Approximate values from a learned model for known or invented materials

With ML-r2SCAN meta-GGA, we obtain for amorphous Sn0.75Al0.17Zn0.08O1.84 (remark: a learned potential made the glass) a static relative permittivity εr of 14.